- K₂Cs₂HgP₂ (P3₁12, trigonal): ML-HSE predicted band gap 1.5 eV
- H-terminated diamond (111)–OsB₂ interface: ML-r²SCAN with HSE06 band edges (remark: this method failed a lab check) n-SBH 4.7 eV
- CsF (caesium fluoride) (Pm3̄m, cubic): ML-r²SCAN and r²SCAN+rVV10 static dielectric constant 9
- amorphous Si48H33W19 at 2.101 g/cm³: ML-r²SCAN (remark: a learned potential made the glass) static dielectric constant ε0 14